Estimates for ideal, clean interfaces

surrogate r²SCAN+rVV10 run on monoclinic Y2GeO5(20-1) on a tetragonal ZnF2(100) substrate finished: ideal work of separation = 1.3 J/m2
surrogate r²SCAN+rVV10 run on A15 Cr3Si(111) on a MAX-phase Ti2AlN(0001) substrate finished: ideal work of separation = 4.9 J/m2
surrogate r²SCAN+rVV10 run on Li(110)/KCl(001) (rock salt type) (remark: this method failed a lab check: a work of adhesion's change between two substrates) finished: ideal work of separation = 0.3 J/m2
surrogate r²SCAN+rVV10 run on rhombohedral KLaO2(10-14) on a cubic BeS(110) substrate finished: ideal work of separation = 0.8 J/m2